Output of a DFT surrogate for possibly hypothetical materials:

When Bi2SrO4 in C2/m is calculated with ML-HSE06, on the structure from r²SCAN+rVV10, the high-frequency dielectric constant (HSE06) is 4.3.
We ran ML-r²SCAN and r²SCAN+rVV10 on PrKSiTe4 in P2_1 and found that its ion-clamped dielectric constant is 6.6.
We ran ML-r²SCAN and r²SCAN+rVV10 on NpY2Cs3S6 in Fddd and found that its ion-clamped dielectric constant is 4.9.
We ran ML-DFT-HSE06 on NaSr3RuO6 in R-3c and found that its ion-clamped dielectric constant is 4.2.
When C8O16P8ReF47 in Amm2 is calculated with ML-DFT-r2SCAN, the optical dielectric constant calculated with r2SCAN is 2.0.
When Al2MgSe4 in I-4 is calculated with ML-DFT-r2SCAN, the optical dielectric constant calculated with r2SCAN is 4.9.
We ran ML-HSEsol on W2Sr3O9 in C2/c and found that its ion-clamped dielectric constant is 4.1.
When KNa2BN2 in I4/mmm is calculated with ML-DFT-r2SCAN, the ion-clamped dielectric constant is 3.0.
When SmBO3 in P-1 is calculated with ML-DFT-r2SCAN, the ion-clamped dielectric constant is 3.4.
When CaSi2O5 in Pbam is calculated with ML-HSE06, on the structure from r²SCANh, the high-frequency dielectric constant (HSE06) is 3.1.
When Ba2GeS4 in P21 is calculated with ML-r²SCAN and HSE06, the ion-clamped dielectric constant is 4.5.
We ran ML-r²SCAN and r²SCAN+rVV10 on In4Ca3Sr3N8 in C2 and found that its ion-clamped dielectric constant is 6.4.
When Ge3O4F4 in C2/c is calculated with ML-DFT-r2SCAN, the optical dielectric constant calculated with r2SCAN is 2.9.
When SnCdRb2TeSeS2 in Cc is calculated with ML-r²SCANh, the ion-clamped dielectric constant is 4.5.
When B2P2O7F2 in P-1 is calculated with ML-DFT-HSE06, the ion-clamped dielectric constant is 2.3.
We ran ML-DFT-HSE06 on AlBiTe3 in Ama2 and found that its ion-clamped dielectric constant is 10.
When ScCa2SbO6 in P-1 is calculated with ML-DFT-HSE06, the ion-clamped dielectric constant is 3.7.
We ran ML-r²SCANh on RaW3O10 in P21/c and found that its ion-clamped dielectric constant is 4.1.
We ran ML-DFT-r2SCAN on Mg2SiGeO6 in Pmma and found that its optical dielectric constant calculated with r2SCAN is 2.9.
We ran ML-DFT-r2SCAN on SrAl2O4 in P21/c and found that its ion-clamped dielectric constant is 2.8.
We ran ML-DFT-r2SCAN on Ag10Cd3Na14O3F24 in P4/nmm and found that its ion-clamped dielectric constant is 3.0.
We ran ML-r²SCAN+U and HSE06 on W2Cr2TlCsS2O16 in P-1 and found that its ion-clamped dielectric constant is 3.3.
When LiON5H2 in P2_1/c is calculated with ML-DFT-r2SCAN, the optical dielectric constant calculated with r2SCAN is 2.5.
When V2Ti2Na2H3N2O8 in P2_1/c is calculated with ML-DFT-r2SCAN, the ion-clamped dielectric constant is 4.5.